Rough figures, taken from calculations and perturbed at random.

Within the approximate HSE approximation, the (0/1-) charge transition level above the VBM for the Ba(Hf)–Sc(Hf) center in monoclinic HfO2 (remark: the host may rearrange around Ba_Hf–Sc_Hf(0); the host may rearrange around Ba_Hf–Sc_Hf(-1)) takes the value 0.50 eV.
Entry for O vacancy in HfZrO4 (Pc, an ordered alloy): approximate r²SCAN (1+/0) charge transition level above the VBM = 2.99 eV.
The (1+/0) charge transition level above the VBM for the Mg(Hf)–Ti(Hf) center in HfZrO4 (Pc, monoclinic, alloy with ordered site occupancy) (remark: the host may rearrange around Mg_Hf–Ti_Hf(+1)), according to approximate PBE0, is about 1.2 eV.
We report the approximate PBE0 (1+/0) charge transition level above the VBM for the Lu(Hf)–Nb(Hf) center in monoclinic HfO2 as 0.27 eV.
According to approximate r²SCAN, the (0/1-) charge transition level above the VBM for the V(Si)–H(i) center in diamond cubic Si equals 0.40 eV.
In approximate PBE0, the (2+/1+) charge transition level above the VBM associated with W on Hf's site next to a vacancy of O in HfZrO4 (Pc, an ordered alloy) is 4.05 eV.
For the Mg(B)–V(N) center in h-BN, the (1+/0) charge transition level above the VBM expected from approximate HSE is 0.6 eV.
The approximate r²SCAN (3+/2+) charge transition level above the VBM for the Ca(Y)–N(O) center in cubic Y2O3 (Ia-3, cubic) is 0.45 eV.
For reference, the approximate HSE (1+/0) charge transition level above the VBM for the Sc(Hf)–Ti(Hf) center in HfZrO4 (Pc, monoclinic, alloy with ordered site occupancy) (remark: the host may rearrange around Sc_Hf–Ti_Hf(+1)) is 0.6 eV.
When Al on Si's site next to C on O's site in alpha-quartz SiO2 (P3221) (remark: Al_Si–C_O(+3) may not be converged) is treated with approximate HSE, the (3+/1+) charge transition level above the VBM is about 1.85 eV.
